Machine-learning estimates, not calculations

{"formula": "Cu3Sn (001)/Ta (110) interface", "xc": "ML-predicted r²SCAN+rVV10", "work of separation [J m-2]": 3.3}
{"formula": "TiAlN2 (001) [rock salt (100)]/LaZn (100) interface", "xc": "ML-predicted r²SCAN+rVV10", "work of separation [J m-2]": 2.1}
{"formula": "Sc3InN (100)/HfH2 (112) interface", "xc": "ML-predicted r²SCAN+rVV10", "work of separation [J m-2]": 2.7}
{"formula": "Pd3Sn (100)/SrTiO3 (100) interface", "xc": "ML-predicted r²SCAN+rVV10", "remark": "this method failed a lab check: work of separation", "work of separation [J m-2]": 1.9}
{"formula": "TiO2 (101) (I4_1/amd)/AlP (111)A interface", "xc": "ML-predicted r²SCAN+rVV10", "work of separation [J m-2]": 1.2}
{"formula": "Ti2AlN (0001)/polar orthorhombic ZrO2 (210) interface", "xc": "ML-predicted r²SCAN+rVV10", "remark": "this method failed a lab check: work of separation", "work of separation [J m-2]": 2.4}
{"formula": "AgLaOS (001)/BiOI (001) interface", "xc": "ML-predicted r²SCAN+rVV10", "work of separation [J m-2]": 0.7}
{"formula": "Mo3Ga (110)/cubic CdS (110) interface", "xc": "ML-predicted r²SCAN+rVV10", "remark": "this method failed a lab check: work of separation", "work of separation [J m-2]": 2.5}
{"formula": "Pm-3n Mo3Ge(110) on P4/mcc NbTe4(100)", "xc": "ML-predicted r²SCAN+rVV10", "work of separation [J m-2]": 2.7}
{"formula": "MoP (10-10)/BP (110) interface", "xc": "ML-predicted r²SCAN+rVV10", "remark": "this method failed a lab check: work of separation", "work of separation [J m-2]": 1.9}
{"formula": "Hf (10-11)/Sn (110) interface", "xc": "ML-predicted r²SCAN+rVV10", "work of separation [J m-2]": 2.8}
{"formula": "NaBr (100)/AlF3 (11-20) interface", "xc": "ML-predicted r²SCAN+rVV10", "work of separation [J m-2]": 0.4}
{"formula": "BaTiF6 (11-20)/RbLaSe2 (10-14) interface", "xc": "ML-predicted r²SCAN+rVV10", "work of separation [J m-2]": 0.3}
{"formula": "Pm-3m NdCd(111) on R-3 ScCl3(0001)", "xc": "ML-predicted r²SCAN+rVV10", "remark": "this method failed a lab check: work of separation", "work of separation [J m-2]": 0.6}
{"formula": "Zr (0001)/B-terminated TaB2 (0001) interface", "xc": "ML-predicted r²SCAN+rVV10", "remark": "this method has passed no lab check, and failed one on pairs that react", "work of separation [J m-2]": 6.6}
{"formula": "FeAl3Si2 (001)/Mo (100) interface", "xc": "ML-predicted r²SCAN+rVV10", "work of separation [J m-2]": 4.7}